Surrogate-model predictions for materials that may not exist:

## Ba2GdO4 (barium gadolinium oxide) (I4/mmm, #139)
ML-r2SCAN results
remark: without LO-TO splitting
highest phonon wavenumber at q = 0 (without LO–TO splitting): 507 cm⁻¹